# Approximate values from a learned model for known or invented materials (not calculations)

rhombohedral cadmium aluminum oxide (CdAl<sub>10</sub>O<sub>16</sub>) (R3m) / ML-r2SCAN + spin-orbit coupling / spin-splitting energy ΔE (VB) 0.05 meV
orthorhombic Ca<sub>2</sub>MoP<sub>4</sub>PbO<sub>16</sub> (Amm2) / ML-r2SCAN + spin-orbit coupling / spin-splitting energy ΔE (VB) 0.23 meV